Estimates, from a fitted model

For each compound: ML-estimated volume per atom [Å^3]; ML-estimated enthalpy of formation [eV/atom]; ML-estimated bulk modulus [GPa]; ML-estimated hardness [HV]; ML-estimated shear modulus [gigapascals]
LiGe₂Ir, 15.0 -0.47 120 563 48.8
Gd₅Fe₃, 24 -0.06 48 226 22.1
MnTbSbS, 24 -1.25 54 276 27.4
PRb₂I₃O₁₁, 16.9 -1.09 28 214 13.9
FeCsI₃, 39 -0.99 13 74 6.2
Sn₃V₆Te₂O₂₀F₁₀, 14.0 -2.24 34 404 22.0
HgC₆N₅H₅Tl₂ [C2/c], 14.5 0.23 13 125 6.6
Sm₄Se₃N₂, 24 -2.02 69 487 35.0
Mg₂Ho, 26 -0.11 46 210 25.2
NaNi₄P₂PdPt₃, 13.5 -0.41 180 520 60
Li₀.₉₇Na₀.₀₃Al₀.₁₅Ni₀.₃₅Co₀.₅O₂, 8.3 -1.90 140 785 78
TaReO4, 11.3 -2.33 250 1339 108
FeHoPS, 17.3 -1.41 100 486 58
Sn₄Mn₉Sr, 17.9 -0.15 63 448 42.0
K3ErN6O18, 14.1 -1.00 21 85 9.3
V₁₀Ce₅Si₂₄, 15.7 -0.56 130 905 93
CaNdSbO, 24 -2.30 68 465 35.4
LiSn21H18, 20 0.09 25 173 13.2
Sr₂Sb₃Zn₂, 29 -0.71 45 217 23.5
Eu₁.₉Nd₀.₁O₃, 15.7 -3.46 130 796 56
Ga₂Si₂Mg₂O₉, 10.3 -2.89 140 1208 78
Pr3BiO6, 16.4 -3.04 100 603 44.6
Zr₃Si₂Ag₄, 18.0 -0.49 130 583 63
TaCu₂AgS₄, 22 -0.66 36 248 18.0